Output of a DFT surrogate for materials that may not exist (not simulated directly):

When a-Se$_{69}$Li$_{31}$ is calculated with ML-r2SCAN+rVV10 (remark: a learned potential made the glass), the E$_{form}$ is -0.39 eV/atom.

When Li2PdCl4 in P4/ncc (at 300 K) is calculated with ML-r²SCAN, the lattice thermal conductivity without isotope scattering is 1.61 W/m·K.